A fitted model's guesses for materials that may not exist (not calculations):

ErPt₂ on CdS(0001) by ML-r²SCAN with HSE06 band edges (remark: this method failed a lab check; 4f levels left out) → Schottky barrier to the conduction band -0.34 eV
LaGaO₃ (lanthanum gallate) [R3̄c], Fe_Ga by ML-r²SCAN with HSE06 band edges (remark: further charges may be stable) → transition level ε(0/-1) measured from the VBM 4.02 eV